FrKRb2Na2Nb2Se8 (I-42m)
functional: ML-r2SCAN+rVV10
me*: 1.4 m0

AuPb2/Si(111) contact, with interfacial N
functional: ML-DFT-r2SCAN
energy per unit interface area: 0.3 J/m^2

GeSn (Sn content 6.25%)/InGaP (In content 37.5%) heterojunction, pseudomorphic on Si(001)
functional: ML-HSE06 + SOC
remark: this method failed a lab check
CBO (second layer relative to the first layer): 0.1 eV

amorphous 83ZnO-17MgO (mol%)
functional: ML-r2SCAN+rVV10
remark: a learned potential made the glass
energy of formation: -1.7 eV atom⁻¹

WN(0001) [P-6m2] deposited on Ba3W2O9(01-12) [R-3c]
functional: ML-r2SCAN+rVV10
remark: this method failed a lab check
ideal work of separation (W_sep): 1.6 J/m^2

SnP3 on Ge(111)
functional: ML-r2SCAN with HSE06 band edges
remark: this method failed a lab check
n-type Schottky barrier: 0.4 eV

LuTaO4 (C2/m), Lu and Ta on each other's sites, charge: 0
functional: ML-DFT-r2SCAN
swap energy ΔE_swap for two nearby atoms: 2.4 eV

K0.5Ag0.5TaO3/Sr0.5Pb0.5ZrO3 on KTaO3(001)
functional: an ML model of a dielectric-dependent hybrid + SOC
remark: this method failed a lab check
CBO (second layer relative to the first layer): 1.3 eV

CeNdSc6Pd8 (P4/mbm)
functional: ML-DFT-r2SCAN
shear modulus: 32 GPa

RuAl(110) on CaTiO3(100) (orthorhombic perovskite structure)
functional: ML-r2SCAN+rVV10
remark: this method failed a lab check
separation work: 1.4 J/m^2

BaCSb2O6 (P-3m1)
functional: ML-r2SCANh
static dielectric constant: 15

P63/mmc Ta3AlC2(0001) on I-42d AgGaTe2(101)
functional: ML-r2SCAN+rVV10
remark: this method failed a lab check
ideal work of separation (W_sep): 2.5 J/m^2

BaLu2O4 (Pnma), Mg on Lu's site, in the growth that favours it most
functional: ML-r2SCAN with HSE06 band edges
remark: further charges may be stable
defect formation energy E^f for a mid-gap Fermi level: 0.2 eV

CdZnO (Cd content 6.25%)/AlN heterojunction, pseudomorphic on GaN(10−10)
functional: ML-HSE06 + SOC
remark: this method failed a lab check
CBO (second layer relative to the first layer): 1.7 eV

monolayer GeS/ZrN(100)
functional: ML-r2SCAN+rVV10
unrelaxed separation energy per unit area: 1.4 J/m^2

amorphous La86Pd14 oxide
functional: ML-r2SCAN+rVV10
remark: a learned potential made the glass
energy of formation: -3.3 eV atom⁻¹

Ca5Au2 on β-Ga2O3(001)
functional: ML-r2SCAN with HSE06 band edges
remark: this method failed a lab check
n-type Schottky barrier: -0.1 eV

Sr4PtO6 (R-3c), strontium vacancy diffusion, ion charge: 2, path: the easiest
functional: ML-r2SCAN on a learned potential's paths
migration energy barrier: 1.4 eV

Ba3CaSn4S8 (I41/amd)
functional: ML-DFT-HSE06
predicted band gap: 1.5 eV

BiRh3S6 (P-31c)
functional: ML-r2SCAN+rVV10
predicted band gap: 0.5 eV

amorphous Mn65La27Al8 oxynitride with 22% N
functional: ML-r2SCAN+rVV10
remark: a learned potential made the glass
energy of formation: -2.2 eV atom⁻¹

Y2Sc3S6 (C2/m)
functional: ML-DFT-r2SCAN
predicted band gap: 0.0 eV

a-HfZrOxNy (Hf:Zr = 53:47, O:N = 84:16)
functional: ML-r2SCAN+rVV10
remark: a learned potential made the glass
energy of formation: -3.4 eV atom⁻¹

InGaN (In content 12.5%)/AlN heterojunction, pseudomorphic on ZnO(0001)
functional: ML-HSE06 + SOC
remark: this method failed a lab check
VBO (first layer relative to the second layer): 0.5 eV